Output of a DFT surrogate for known or invented materials (not simulated directly).

Formula & Method & Remark & WF_eff [eV] \\
\hline
ZrO$_{2}$/crystalline MoW interface & ML-DFT (r2SCAN) & a learned potential made the glass; this method failed a lab check & 4.0 \\
largely disordered W3La on amorphous Al2O3 with 2 O/nm² between them & ML-DFT (r2SCAN) & a learned potential made the glass; this method failed a lab check & 3.4 \\
HfO$_{2}$/largely disordered Sb$_{3}$Hf interface & ML-DFT (r2SCAN) & a learned potential made the glass; this method failed a lab check & 4.1 \\
crystalline PtZn on amorphous Al2O3 with 7 O/nm² between them & ML-DFT (r2SCAN) & a learned potential made the glass; this method failed a lab check & 5.8 \\
SiO$_{2}$/crystalline HfWC$_{2}$ interface & ML-DFT (r2SCAN) & a learned potential made the glass; this method failed a lab check & 3.9 \\
HfO$_{2}$/largely disordered PbTi interface, with 7 interfacial O atoms per nm² & ML-DFT (r2SCAN) & a learned potential made the glass; this method failed a lab check & 4.1 \\
Al$_{2}$O$_{3}$/ReZr interface & ML-DFT (r2SCAN) & a learned potential made the glass; this method failed a lab check & 3.6 \\
Al$_{2}$O$_{3}$/AuMo interface & ML-DFT (r2SCAN) & a learned potential made the glass; this method failed a lab check & 4.5 \\
Al$_{2}$O$_{3}$/crystalline Ta$_{3}$Zr interface, with 7 interfacial O atoms per nm² & ML-DFT (r2SCAN) & a learned potential made the glass; this method failed a lab check & 3.7 \\
HfO$_{2}$/BaLu interface & ML-DFT (r2SCAN) & a learned potential made the glass; this method failed a lab check & 3.2 \\
Al$_{2}$O$_{3}$/Co$_{3}$Pb interface & ML-DFT (r2SCAN) & a learned potential made the glass; this method failed a lab check & 4.3 \\
SiO$_{2}$/Nb$_{3}$Al interface & ML-DFT (r2SCAN) & a learned potential made the glass; this method failed a lab check & 4.0 \\